Estimates for ideal, clean interfaces

Formula; Method; Remark; Interfacial work of separation [J/m²]
MgCu2 (100) (Fd-3m)/Nb3Se4 (10-10) (P63/m) junction; surrogate r2SCAN+rVV10; -; 1.49
ScRh3 (100) (Pm-3m)/TaN (10-11) (P-6m2) junction; surrogate r2SCAN+rVV10; -; 5.13
RuO2 (110) (P42/mnm)/Co2B (211) (I4/mcm) junction; surrogate r2SCAN+rVV10; -; 2.49
Fm-3m K2S(110) on P42/nmc ZrO2(001); surrogate r2SCAN+rVV10; -; 0.64
TaRu (110) (P4/mmm)/TaNi3 (100) (Pmmn) junction; surrogate r2SCAN+rVV10; -; 5.22
Os (0001) (P63/mmc)/TiSi2 (010) (Fddd) junction; surrogate r2SCAN+rVV10; -; 4.94
RuAs2 (001) (Pnnm)/4H SiC (0001)B junction; surrogate r2SCAN+rVV10; -; 3.36
Rh (111) (Fm-3m)/Ba3MgNb2O9 (01-11) (P-3m1) junction; surrogate r2SCAN+rVV10; this method failed a lab check: work of separation; 1.59
NbAu2 (10-10) (P6/mmm)/Nb2AlC (0001) (P63/mmc) junction; surrogate r2SCAN+rVV10; -; 5.08
LiGa (110) (Fd-3m)/CoGa (110) (Pm-3m) junction; surrogate r2SCAN+rVV10; -; 2.06
P63/mmc Ti3Al(20-21) on I-4 ZnAl2Se4(100); surrogate r2SCAN+rVV10; this method failed a lab check: work of separation; 1.84
Co (10-11) (P63/mmc)/Tl (0001) (P63/mmc) junction; surrogate r2SCAN+rVV10; -; 2.04
MgAu (100) (Pm-3m)/Pt2Ge3 (100) (Pnma) junction; surrogate r2SCAN+rVV10; -; 2.58
Co (110) (Fm-3m)/KBrO3 (11-20) (R3m) junction; surrogate r2SCAN+rVV10; this method failed a lab check: work of separation; 3.07
HfMo2 (111) (Fd-3m)/Cr2AlC (0001) (P63/mmc) junction; surrogate r2SCAN+rVV10; -; 5.52
LaRh2 (100) (Fd-3m)/YScO3 (100) (Pnma) junction; surrogate r2SCAN+rVV10; this method failed a lab check: work of separation; 1.66
LiGaO2 (100)–CuZn (110) interface; surrogate r2SCAN+rVV10; this method failed a lab check: a work of adhesion's change between two substrates; 1.59
Pnma SrSnO3(010) on P4/nmm SrTiN2(001); surrogate r2SCAN+rVV10; -; 3.05
Rh(111) on LaAlO3(11−20) (rhombohedral perovskite structure); surrogate r2SCAN+rVV10; this method failed a lab check: a work of adhesion's change between two substrates; 1.47
Cmcm ScGe2(001) on Pnma SnSe(100); surrogate r2SCAN+rVV10; this method failed a lab check: work of separation; 0.66
Fm-3m Fe3Al(100) on P-3m1 HfTe2(0001); surrogate r2SCAN+rVV10; -; 1.23
CuAu (001) (P4/mmm)/YGa2 (11-20) (P6/mmm) junction; surrogate r2SCAN+rVV10; -; 3
Fm-3m RbCl(100) on I41/a BaWO4(001); surrogate r2SCAN+rVV10; -; 0.33
NbRh3 (100) (Pm-3m)/K2S3 (110) (Cmc21) junction; surrogate r2SCAN+rVV10; this method failed a lab check: work of separation; 1.85